Estimated by a model fitted to DFT

crystal, functional, W_sep [J/m2]
cubic Pd3Sn(100) on top of cubic TiIr3(100), estimated r²SCAN+rVV10, 5.66